Machine-learning estimates, not calculations

| compound | theory | remark | work of separation [J/m2] |
|---|---|---|---|
| P4/mbm Hf3Ge2(110) on R-3m LaCuO2(11-20) | ML-estimated r²SCAN+rVV10 | this method failed a lab check: work of separation | 1.76 |
| Pm-3m SmRh(111) on R-3m RbTbSe2(0001) | ML-estimated r²SCAN+rVV10 | this method failed a lab check: work of separation | 0.56 |
| film of AuSn(10-10) on Cu3Au(100) | ML-estimated r²SCAN+rVV10 | - | 2.18 |
| Pb(001) deposited on TaN-terminated Ta2N(11−21) | ML-estimated r²SCAN+rVV10 | this method has passed no lab check, and failed one on pairs that react | 1.87 |